Approximate values from a learned model for possibly hypothetical materials (not simulated directly).

Within ML-DFT (r2SCAN), GaBAu2Se6 (I-4) (at 300 K) is found to have a lattice thermal conductivity κ_l in the absence of isotopic disorder of 1.86 W m-1 K-1.

a-SiO2/(Tc,Sr)O_x/a-HfO2 (Tc:Sr = 75:25 in the interlayer) was studied in ML-DFT (r2SCAN) (remark: a learned potential made the glass; this method failed a lab check; the HfO2 is largely crystalline), where its ΔVt equals -0.530 V.

Within ML-r2SCAN+rVV10, Rb2TeS3 (Pm, #6) is found to have a bulk modulus B_0 of 15.5 GPa.

crystalline PtAl on amorphous SiO2 was studied in ML-DFT (r2SCAN) (remark: a learned potential made the glass), where its work of separation W_sep without relaxation equals 0.84 J/m2.